Surrogate-model predictions

Q: What does surrogate HSE06 give for an interstitial O atom and an extra Na atom between lattice sites on neighbouring sites in θ-Al2O3 (remark: shallow levels aren't counted)?
A: The transition level above valence band (+1/-1) is 2.77 eV.

Q: What does ML-predicted HSE06 give for a N atom at an interstitial site beside La substituting for Zr in HfZrO4 (space group Pc) (an ordered alloy) (remark: shallow levels aren't counted)?
A: The location of ε(+2/+1) above the valence band edge is 1.39 eV.

Q: What does estimated HSE06 give for a C atom at an interstitial site beside Sb substituting for C in 4H-SiC (space group P63mc) (remark: shallow levels aren't counted)?
A: The transition level above valence band (+3/+2) is 0.53 eV.

Q: What does ML-predicted HSE06 give for Sb on Ga's site next to interstitial F in beta-Ga2O3 (space group C2/m) (remark: shallow levels aren't counted)?
A: The energy of the +1/-1 transition above the valence band top is 3.69 eV.

Task: estimate the ML-predicted HSE06 result for a nearest-neighbor pair of a magnesium atom occupying a zirconium site and iron substituting for zirconium in m-ZrO2 (remark: shallow levels aren't counted).
Answer: position of the -3/-4 level above the VBM 3.76 eV

Q: What does estimated HSE06 give for the nearest-neighbour pair of Be at an interstitial site and Ge substituting for Si in diamond cubic Si (space group Fd-3m) (remark: shallow levels aren't counted)?
A: The (+2/0) level measured from the valence band maximum is 0.49 eV.

Task: estimate the ML-predicted HSE06 result for Mn on Al's site next to P on Al's site in wurtzite AlN (space group P63mc) (remark: shallow levels aren't counted).
Answer: transition level above valence band (-2/-3) 5.37 eV

Task: estimate the surrogate HSE06 result for a complex of carbon substituting for titanium and substitutional fluorine on the oxygen sublattice in rutile TiO2 (remark: shallow levels aren't counted).
Answer: +2/+1 level relative to the VBM 0.45 eV

Q: What does ML-estimated HSE06 give for lanthanum on the hafnium site next to a vacancy on the hafnium site in monoclinic HfO2 (remark: shallow levels aren't counted)?
A: The -1/-3 charge-state transition energy above the VBM is 2.14 eV.

Task: estimate the ML-HSE06 result for the As_O-V_Si complex in HfSiO4 (space group I41/amd) (remark: shallow levels aren't counted).
Answer: transition level above valence band (-3/-4) 4.92 eV

Q: What does ML-predicted HSE06 give for Be substituting for Si with Li substituting for Si as its nearest neighbour in α-quartz SiO2 (remark: shallow levels aren't counted)?
A: The -2/-3 level relative to the VBM is 4.74 eV.

Task: estimate the estimated HSE06 result for an iodine atom occupying a nitrogen site paired with indium on the gallium site in hexagonal GaN (remark: shallow levels aren't counted).
Answer: transition level above valence band (+2/0) 2.83 eV